Machine-learning estimates, not calculations

Q: What does ML-r2SCAN+rVV10 give for cubic AuZn (110) deposited on rhombohedral KErTe2 (10-14) (remark: this method failed a lab check: work of separation)?
A: The interfacial work of separation is 0.9 J/m2.

Task: estimate the ML-r2SCAN+rVV10 result for tetragonal Hf3Ge (110) deposited on hexagonal GaN (11-20) (remark: this method failed a lab check: work of separation).
Answer: interfacial work of separation 3.8 J/m2

Q: What does ML-r2SCAN+rVV10 give for cubic TiTc (100) deposited on hexagonal LaCu2 (10-11)?
A: The interfacial work of separation is 3.1 J/m2.

Q: What does ML-r2SCAN+rVV10 give for cubic AlSb (111)A deposited on hexagonal BaAgP (0001)?
A: The interfacial work of separation is 0.7 J/m2.

Task: estimate the ML-r2SCAN+rVV10 result for monoclinic TaSe3 (10-1) deposited on tetragonal YVO4 (100) (remark: this method failed a lab check: work of separation).
Answer: interfacial work of separation 0.3 J/m2

Q: What does ML-r2SCAN+rVV10 give for cubic Pd (110) deposited on orthorhombic GdScO3 (110) (remark: this method failed a lab check: work of separation)?
A: The interfacial work of separation is 1.5 J/m2.

Task: estimate the ML-r2SCAN+rVV10 result for cubic LaCd (110) deposited on trigonal Ho2O2Se (0001) (remark: this method failed a lab check: work of separation).
Answer: interfacial work of separation 1.5 J/m2

Q: What does ML-r2SCAN+rVV10 give for Pm-3m LaMg(110) on Pm-3m AuZn(110)?
A: The interfacial work of separation is 2.5 J/m2.

Task: estimate the ML-r2SCAN+rVV10 result for Pmmm KAuO2(011) on I41/amd HfSiO4(101).
Answer: interfacial work of separation 1 J/m2

Task: estimate the ML-r2SCAN+rVV10 result for cubic HfW2 (100) deposited on cubic Ba3SnO (100).
Answer: interfacial work of separation 2.6 J/m2

Q: What does ML-r2SCAN+rVV10 give for hexagonal BaAgP (0001) deposited on rhombohedral TlBiTe2 (0001)?
A: The interfacial work of separation is 1.2 J/m2.

Task: estimate the ML-r2SCAN+rVV10 result for Cmcm ScGe(111) on I4/m Ga2Te5(121) (remark: this method failed a lab check: work of separation).
Answer: interfacial work of separation 1.1 J/m2

Q: What does ML-r2SCAN+rVV10 give for hexagonal La (0001) deposited on cubic InTe (111)?
A: The interfacial work of separation is 2 J/m2.

Task: estimate the ML-r2SCAN+rVV10 result for Fm-3m ThSe(100) on P6/mmm YCu5(0001).
Answer: interfacial work of separation 1.9 J/m2

Q: What does ML-r2SCAN+rVV10 give for W (110) [Pm-3n] deposited on hexagonal TiB2 (10-11)?
A: The interfacial work of separation is 4.4 J/m2.

Task: estimate the ML-r2SCAN+rVV10 result for tetragonal Hf5Te4 (100) deposited on cubic YbIn (110).
Answer: interfacial work of separation 1.3 J/m2

Q: What does ML-r2SCAN+rVV10 give for AgMg (110) on top of LiYF4 (101) (remark: this method failed a lab check: a work of adhesion's change between two substrates)?
A: The interfacial work of separation is 0.5 J/m2.

Task: estimate the ML-r2SCAN+rVV10 result for orthorhombic IrGe (001) deposited on cubic Li2Se (111) (remark: this method failed a lab check: work of separation).
Answer: interfacial work of separation 0.8 J/m2

Q: What does ML-r2SCAN+rVV10 give for hexagonal Nb2GaC (0001) deposited on hexagonal CdSe (0001)B (remark: this method failed a lab check: work of separation)?
A: The interfacial work of separation is 3.2 J/m2.

Q: What does ML-r2SCAN+rVV10 give for orthorhombic DyCl3 (021) deposited on monoclinic HfSe3 (10-1)?
A: The interfacial work of separation is 0.3 J/m2.

Task: estimate the ML-r2SCAN+rVV10 result for Pm-3m AuZn(100) on P43212 ZnP2(001) (remark: this method failed a lab check: work of separation).
Answer: interfacial work of separation 1.3 J/m2

Task: estimate the ML-r2SCAN+rVV10 result for rhombohedral RbNdS2 (10-14) deposited on tetragonal CuInTe2 (110).
Answer: interfacial work of separation 0.4 J/m2

Task: estimate the ML-r2SCAN+rVV10 result for cubic Y2Ti2O7 (100) deposited on orthorhombic ZrO2 (100).
Answer: interfacial work of separation 2.2 J/m2

Task: estimate the ML-r2SCAN+rVV10 result for cubic Ti2C (100) deposited on orthorhombic FeAl3Si2 (001).
Answer: interfacial work of separation 3.6 J/m2